Estimates, from a fitted model

Columns: ML-estimated band gap [eV]; ML-estimated atomic volume [Å³]
Cs2AgCeBr6: 3.01 36.6
Tl2SnTe3: 0.34 33.1
VAlBi3S7: 0.81 22.6
Cs2CoS2: 2.34 31.9
LaFeS2O: 1.22 18.27
Ba2Sb2S3O2: 2.40 24.5
SrY3V2Co3O15: 1.55 12.01
Dy3ScI12: 3.01 41.1